Estimates for ideal, clean interfaces

compound & method & remark & work of separation [J/m²] \\
\hline
AlB2 (0001) [P6/mmm] deposited on Ir2Si (001) [Pnma] & estimated r2SCAN+rVV10 & - & 4.59 \\
Ti (0001) on a CaWO4 (112) substrate & estimated r2SCAN+rVV10 & this method failed a lab check: a work of adhesion's change between two substrates & 2.32 \\